# Neural-network predictions for real and hypothetical materials (not calculations)

- Gd(SeO$_4$)(OH) (P2$_1$/c, no. 14), (1 0 $\bar{2}$) face, from the bulk band edges: ML-DFT-HSE06 electron affinity 2.8 eV
- MgCdSi$_2$As$_4$ (I$\bar{4}$, no. 82), (1 2 0) face, from the bulk band edges: ML-r²SCAN+rVV10 electron affinity 3.8 eV
- PbNbO$_3$Cl (Pnma, no. 62), (1 0 0) face, from the bulk band edges: ML-DFT-HSE06 electron affinity 3.4 eV
- TlGdTe2 (R-3m), (10-14) surface, from the bulk band edges: ML-DFT-HSE06 electron affinity 3.1 eV
- RaSr$_2$PuAgO$_8$ (Cmc2$_1$, no. 36), (1 1 0) face, from the bulk band edges: ML-DFT-r2SCAN electron affinity 3.5 eV
- Sr3Ga2ZrO8 (P-3m1), (11-22) surface, from the bulk band edges: ML-DFT-HSE06 electron affinity 0.8 eV
- LuZnBe(PO4)F4 (Pmma), (013) surface, from the bulk band edges: ML-DFT-r2SCAN electron affinity 2.7 eV
- LiGdP$_4$O$_{12}$ (C2/c, no. 15), (1 1 0) face, from the bulk band edges: ML-DFT-HSE06 electron affinity 2.4 eV